Machine-learning estimates, not calculations

Q: What does ML-r2SCAN+rVV10 give for hexagonal La10Si8O3 (10-10) on a hexagonal hafnium (0001) substrate?
A: The ideal work of separation (W_sep) is 2.7 J/m^2.

Q: What does ML-r2SCAN+rVV10 give for cubic LaRh2 (100) on a β-W (100) substrate?
A: The ideal work of separation (W_sep) is 4.6 J/m^2.

Task: estimate the ML-r2SCAN+rVV10 result for cubic Laves phase YPt2 (110) on a cubic gallium nitride (110) substrate (remark: this method failed a lab check: work of separation).
Answer: ideal work of separation (W_sep) 2.6 J/m^2

Task: estimate the ML-r2SCAN+rVV10 result for R-3m Y2C(10-14) on Cmcm ScGe2(001).
Answer: ideal work of separation (W_sep) 2 J/m^2

Q: What does ML-r2SCAN+rVV10 give for orthorhombic SrSi6N8 (110) on a cubic zinc diselenide (110) substrate?
A: The ideal work of separation (W_sep) is 1.7 J/m^2.

Task: estimate the ML-r2SCAN+rVV10 result for the Ru-terminated ruthenium monosilicide (111)/cobalt (0001) interface (remark: this method has passed no lab check, and failed one on pairs that react).
Answer: separation work 3.6 J/m^2

Q: What does ML-r2SCAN+rVV10 give for tetragonal Nb5Ge3 (110) on a MAX-phase V2GaC (0001) substrate?
A: The ideal work of separation (W_sep) is 4.9 J/m^2.

Q: What does ML-r2SCAN+rVV10 give for the hafnium monosilicide (210)/copper (001) interface (remark: this method has passed no lab check, and failed one on pairs that react)?
A: The separation work is 3.2 J/m^2.

Q: What does ML-r2SCAN+rVV10 give for hexagonal tungsten carbide (10-11) on a mullite-type Bi2Al4O9 (010) substrate (remark: this method failed a lab check: work of separation)?
A: The ideal work of separation (W_sep) is 1.6 J/m^2.

Q: What does ML-r2SCAN+rVV10 give for trigonal Ni2In3 (0001) on an orthorhombic ZrPtGe (001) substrate?
A: The ideal work of separation (W_sep) is 2.5 J/m^2.

Q: What does ML-r2SCAN+rVV10 give for cubic holmium monotelluride (100) on a trigonal hafnium disulfide (0001) substrate (remark: this method failed a lab check: work of separation)?
A: The ideal work of separation (W_sep) is 0.7 J/m^2.

Q: What does ML-r2SCAN+rVV10 give for hexagonal Ti2GaC (0001) on a rhombohedral lanthanum aluminate (10-14) substrate (remark: this method failed a lab check: work of separation)?
A: The ideal work of separation (W_sep) is 2.5 J/m^2.

Q: What does ML-r2SCAN+rVV10 give for cubic titanium carbide (100) on a half-Heusler HoNiSb (110) substrate (remark: this method failed a lab check: work of separation)?
A: The ideal work of separation (W_sep) is 1.9 J/m^2.

Q: What does ML-r2SCAN+rVV10 give for bcc sodium (110) on a cubic LuMg (110) substrate?
A: The ideal work of separation (W_sep) is 0.9 J/m^2.

Task: estimate the ML-r2SCAN+rVV10 result for Pm-3m TaIr3(100) on P63/mmc AuSn(10-10).
Answer: ideal work of separation (W_sep) 3.2 J/m^2

Q: What does ML-r2SCAN+rVV10 give for F-43m AlAs(110) on Cc Cu2SiSe3(010)?
A: The ideal work of separation (W_sep) is 1.6 J/m^2.